Properties predicted by machine learning for real and hypothetical materials

compound	space group	theory	rms Fermi velocity [×10⁵ m/s]
Al5Br4In5Nd4Pr4	I4mm	ML-r2SCAN	3.59
Sn5Ni4Zn	P4/mmm	ML-r2SCAN	6.86
Al5Ho4Ni8Si15	Immm	ML-r2SCAN	5.00
Al2CrRe	P4mm	ML-r2SCAN	3.83
N2PSr6	R-3	ML-r2SCAN	3.23
Au2ScSiZn2	P3m1	ML-r2SCAN	6.81
Ge2In3Y2	C2/m	ML-r2SCAN	7.19
Bi2Ga3Mg	I4_1/amd	ML-r²SCAN+rVV10	7.37
Ag4InSi	Cmcm	ML-r2SCAN	8.7
CaCuTi6	P4/mmm	ML-r2SCAN	1.92
Pr2Ga2Fe12Ni4Pb	P3m1	ML-r2SCAN	2.51
ScSn5Al	P4/mmm	ML-r2SCAN	9.0
AlLa8Nb3Y24	P4_2/mnm	ML-r2SCAN	1.63
CuLa3Mg	C2/m	ML-r2SCAN	2.64
Ag2BaHfInPb4	Cmcm	ML-r2SCAN	5.66
YMnGa3	Cmcm	ML-r2SCAN	4.15
Al4GeHfSiTi	P4/mmm	ML-r2SCAN	5.88
Ba5CoIn2	P6_3/mmc	ML-r2SCAN	2.31
PdSb2Zr6	P-62m	ML-r2SCAN	3.54
BaN5Nb4P3	P-31m	ML-r²SCAN+rVV10	4.00
AlBa2Pd	Amm2	ML-r2SCAN	3.86
C8Sc3Se2Zr8	Fddd	ML-r2SCAN	4.15
Ir2Sc5	C2/c	ML-r2SCAN	1.62
Mn2PtSn2	P4/mbm	ML-r2SCAN	4.57
Al6IrSi	P4/mmm	ML-r2SCAN	7.64
AuInMgZr	Pmmm	ML-r2SCAN	5.69
Ag2GaZr8	Cm	ML-r2SCAN	1.97
Pd5InSb	P4/mmm	ML-r2SCAN	7.42
InSr6Zn5	Cmmm	ML-r2SCAN	5.20
NiRuTi6	Pm-3	ML-r2SCAN	2.10
Ge2Ir3Sn2	C2/m	ML-r2SCAN	5.59
Zr11Ta2Al4Tl3	Pm-3m	ML-r2SCAN	2.32